Estimates for ideal, clean interfaces

| Compound | Theory | Remark | Work of separation [J m⁻²] |
|---|---|---|---|
| P-6m2 LiPd(10-11) on C2/m CoGe(001) | surrogate r2SCAN+rVV10 | - | 2.59 |
| ScPt(110) deposited on YNi$_{2}$(110) | surrogate r2SCAN+rVV10 | - | 2.98 |
| Ir$_{3}$Ge$_{7}$(100) deposited on Ni(100) | surrogate r2SCAN+rVV10 | - | 3.54 |
| WSi$_{2}$(001) deposited on SrMg$_{2}$As$_{2}$(0001) | surrogate r2SCAN+rVV10 | this method failed a lab check: work of separation | 1.3 |